Machine-learning estimates, not calculations

diamond-cubic Si (Fd-3m), vacancy-mediated gallium diffusion on the silicon sublattice, +1 charge state
functional: estimated r2SCAN meta-GGA
migration barrier: 1.4 eV

zinc-blende GaAs (F-43m), Co_i diffusion, neutral
functional: ML-predicted HSE06 hybrid DFT
migration barrier: 0.3 eV

bixbyite In2O3 (Ia-3), Na on In's site next to Zn on In's site
functional: ML-estimated HSE06 hybrid DFT
E_b (> 0 is attractive) for (Na_In-Zn_In)[0] formed from Na_In[0] + Zn_In[0]: 1.36 eV

alpha-Al2O3 (R-3c), C on Al's site next to interstitial Cr
functional: estimated HSE06 hybrid DFT
E_b (> 0 is attractive) for neutral defects: 3.75 eV

monoclinic ZrO2 (P21/c), Ga on O's site next to Sc on Zr's site
functional: estimated HSE06 hybrid DFT
remark: shallow levels aren't counted
transition level ε(2+/0) measured from the VBM: 3.01 eV

wurtzite AlN (P63mc), interstitial Fe next to interstitial Na
functional: ML-estimated HSE06 hybrid DFT
E_b (> 0 is attractive) for (Fe_i-Na_i)[2+] formed from Fe_i[1+] + Na_i[1+]: -0.37 eV

wurtzite GaN (P63mc), (In_Ga + O_i) complex
functional: surrogate HSE06 hybrid DFT
remark: shallow levels aren't counted
transition level ε(1+/0) measured from the VBM: 0.38 eV

2H-MoS2 (P63/mmc), (H_i + Li_i) complex
functional: ML-estimated HSE06 hybrid DFT
E_b (> 0 is attractive) for (H_i-Li_i)[2+] formed from H_i[1+] + Li_i[1+]: -0.33 eV

monoclinic HfO2 (P21/c), Ba on Hf's site next to La on Hf's site
functional: ML-estimated HSE06 hybrid DFT
E_b (> 0 is attractive) for E_F = E_v + E_g/2: -0.08 eV

4H-SiC (P63mc), Be on Si's site next to interstitial N
functional: ML-estimated HSE06 hybrid DFT
E_b (> 0 is attractive) for neutral defects: 3.46 eV

beta-Ga2O3 (C2/m), interstitial Cr next to interstitial Ga
functional: ML-estimated HSE06 hybrid DFT
E_b (> 0 is attractive) for n-type limit, E_F = E_c: 0.84 eV

quartz (SiO2) (P3221), (Be_Si + Na_Si) complex
functional: surrogate HSE06 hybrid DFT
E_b (> 0 is attractive) for (Be_Si-Na_Si)[4-] formed from Be_Si[2-] + Na_Si[2-]: -1.44 eV

ordered Hf0.5Zr0.5O2 (Pc), (Ca_Zr + W_Hf) complex, an ordered alloy
functional: estimated HSE06 hybrid DFT
remark: shallow levels aren't counted
transition level ε(0/1-) measured from the VBM: 3.42 eV

zinc-blende BAs (F-43m), Cr_i diffusion, +2 charge state
functional: ML-r2SCAN meta-GGA
migration barrier: 2.09 eV

cubic Y2O3 (Ia-3), Nb on Y's site next to Zr on Y's site
functional: surrogate HSE06 hybrid DFT
remark: shallow levels aren't counted
transition level ε(0/1-) measured from the VBM: 5.24 eV

2H-WSe2, (Hf_W + W_i) complex
functional: ML-predicted HSE06 hybrid DFT
E_b (> 0 is attractive) for E_F = E_v + E_g/2: 2.1 eV

hafnon (HfSiO4), (S_O + Te_O) complex
functional: surrogate HSE06 hybrid DFT
remark: shallow levels aren't counted
transition level ε(6+/4+) measured from the VBM: 0.08 eV

B1 MgO, (Li_Mg + O_i) complex
functional: ML-estimated HSE06 hybrid DFT
remark: shallow levels aren't counted
transition level ε(1+/0) measured from the VBM: 0.86 eV

anatase TiO2 (I41/amd), Mn_i diffusion, +2 charge state
functional: ML-estimated r2SCAN meta-GGA
migration barrier: 0.76 eV

diamond (C), (F_C + Si_C) complex
functional: ML-HSE06 hybrid DFT
remark: shallow levels aren't counted
transition level ε(2+/1+) measured from the VBM: 0.89 eV

wurtzite ZnO (P63mc), (P_Zn + S_O) complex
functional: ML-HSE06 hybrid DFT
remark: shallow levels aren't counted
transition level ε(3+/1+) measured from the VBM: 1.6 eV

tetragonal SnO (P4/nmm), Br_i diffusion, +1 charge state
functional: estimated r2SCAN meta-GGA
migration barrier: 0.79 eV

fluorite-type CaF2 (Fm-3m), K_i diffusion, +1 charge state
functional: surrogate r2SCAN meta-GGA
migration barrier: 1.45 eV

zinc-blende ZnS (F-43m), vacancy of Zn next to interstitial Cr
functional: surrogate HSE06 hybrid DFT
E_b (> 0 is attractive) for (V_Zn-Cr_i)[2+] formed from V_Zn[0] + Cr_i[2+]: 1.5 eV

β-Si3N4 (P63/m), (B_Si + Mn_i) complex
functional: ML-estimated HSE06 hybrid DFT
E_b (> 0 is attractive) for (B_Si-Mn_i)[2-] formed from B_Si[1-] + Mn_i[1-]: -0.08 eV

sphalerite ZnSe, (Mg_Zn + Cl_i) complex
functional: ML-estimated HSE06 hybrid DFT
remark: shallow levels aren't counted
transition level ε(1+/0) measured down from the CBM: 1.76 eV

rutile SnO2, (C_O + Ge_Sn) complex
functional: ML-HSE06 hybrid DFT
E_b (> 0 is attractive) for (C_O-Ge_Sn)[6+] formed from C_O[6+] + Ge_Sn[0]: 0.98 eV

InGaZnO4 (P2/m), Ti on In's site next to interstitial Ga, an ordered alloy
functional: estimated HSE06 hybrid DFT
E_b (> 0 is attractive) for neutral defects: 0.04 eV

antiferrodistortive TiSrO3, (Hf_Sr + Mg_Sr) complex
functional: ML-estimated HSE06 hybrid DFT
remark: shallow levels aren't counted
transition level ε(1+/0) measured from the VBM: 3.36 eV

hexagonal La2O3 (P-3m1), Ti on La's site next to interstitial H
functional: ML-predicted HSE06 hybrid DFT
E_b (> 0 is attractive) for n-type limit, E_F = E_c: 0.1 eV